Task: estimate the ML-HSE06 hybrid DFT result for C₆H₃Li₂N₃O₇ (P2₁).
Answer: estimated energy gap 3.85 eV

Task: estimate the ML-r2SCAN meta-GGA result for TaYO₄ (I4₁/amd).
Answer: bulk modulus 143 GPa

Task: estimate the ML-r2SCAN meta-GGA result for BaCaMgSi2O7 (P21).
Answer: electronic part of the relative permittivity (ε_el) 2.78

Task: estimate the ML-r2SCAN meta-GGA result for Lu₂SrO₄ (Cmcm) (absolute temperature 300 K).
Answer: isotopically pure κ_ph 9.0 W/mK

Q: What does ML-DD-RSH-CAM give for interstitial O in MgCO3 (R-3c) (remark: further charges may be stable)?
A: The (1+/0) charge transition level above the VBM is 2.47 eV.

Q: What does ML-r2SCAN meta-GGA give for MgHfInB3 (P63/mmc)?
A: The modulus of rigidity (G) is 76 GPa.

Q: What does ML-r2SCAN meta-GGA give for Ni₃Co₇Pr₃Ge₅ (P1̄)?
A: The average linear thermal expansion coefficient at 300 K is 12.4 ×10⁻⁶ K⁻¹.

Q: What does ML-HSE06+SOC give for the AlAs₀.₈₇₅Sb₀.₁₂₅/In₀.₁₈₇₅Ga₀.₈₁₂₅As₀.₆₂₅P₀.₃₇₅ heterojunction grown on InP(001) (remark: this method failed a lab check)?
A: The conduction band discontinuity ΔE_c (positive if higher in In₀.₁₈₇₅Ga₀.₈₁₂₅As₀.₆₂₅P₀.₃₇₅) is -0.35 eV.

Task: estimate the ML-r2SCAN meta-GGA result for TbNaSe₂(0001) surface (R3̄m) (remark: 4f levels left out).
Answer: IP 3.42 eV

Q: What does ML-r2SCAN meta-GGA give for Cu9Si2O8(NO3) (P1)?
A: The modulus of rigidity (G) is 29.1 GPa.

Q: What does ML-r²SCAN with HSE06 band edges give for the AlSb(110)/RhBi interface (remark: this method failed a lab check)?
A: The φ_Bn is 1.00 eV.

Q: What does an ML model of the study of adsorption in HSE06 (starting from r²SCAN's structures) give for Li₅GeP₃(111̄) surface (C2/c)?
A: The E_ad of S using HSE06 is -0.63 eV.

Task: estimate the ML-HSE06+SOC result for the In₀.₇₅Al₀.₁₈₇₅Ga₀.₀₆₂₅Sb/InSb heterojunction grown on In₀.₇₅Ga₀.₂₅Sb(110) (remark: this method failed a lab check).
Answer: valence band discontinuity ΔE_v (positive if higher in In₀.₇₅Al₀.₁₈₇₅Ga₀.₀₆₂₅Sb) -0.16 eV

Q: What does ML-r2SCAN meta-GGA give for the a-SiO₂/silver oxide/a-HfO₂ heterostructure (remark: a learned potential made the glass; this method failed a lab check; the HfO2 is largely crystalline)?
A: The threshold voltage shift ΔV_th is -0.945 V.

Task: estimate the ML-r²SCAN+U result for WNi₂O₆ (P312).
Answer: modulus of rigidity (G) 84 GPa

Task: estimate the ML-r²SCAN with HSE06 band edges result for the CdTe(001)/ZrNi₂Si₂ interface (remark: this method failed a lab check).
Answer: φ_Bn 0.56 eV

Q: What does ML-r²SCAN+rVV10 give for rhombohedral SbI₃(0001) covered by hexagonal Ta₃AlC₂(0001), fit 2 (remark: this method failed a lab check)?
A: The work of separation W_sep is 1.72 J/m².

Task: estimate the ML-r2SCAN meta-GGA result for MgCN2 (R-3m).
Answer: estimated energy gap 4.34 eV

Q: What does ML-r²SCAN with HSE06 band edges give for Hg on Si's site in Al4SiC4 (P63mc) (in the growth that favours it most) (remark: further charges may be stable)?
A: The defect formation energy E^f for a mid-gap Fermi level is 4.59 eV.

Q: What does ML-r2SCAN meta-GGA give for Ni₆MgSiAs₃ (P6̄m2)?
A: The intraband plasma frequency is 3.35 eV.

Task: estimate the ML-r2SCAN meta-GGA result for the (001) surface of AgBF4 (Pnma) (from the bulk band edges).
Answer: IP 7.78 eV

Task: estimate the ML-r2SCAN meta-GGA result for ZnFe₆Sc₁₂(100) surface (Im3̄).
Answer: work function φ 3.08 eV

Task: estimate the ML-r2SCAN meta-GGA result for Ba₆Ge₉As₆Pd₁₀Ru₃ (P6̄2m).
Answer: estimated energy gap 0.00 eV

Task: estimate the ML-r²SCAN with hybrid band edges result for amorphous Be0.6Al0.4O1.03N0.11 on GaN (remark: a learned potential made the glass; this method failed a lab check).
Answer: conduction band discontinuity ΔE_c (positive if higher in Be₀.₆Al₀.₄O₁.₀₃N₀.₁₁) 2.66 eV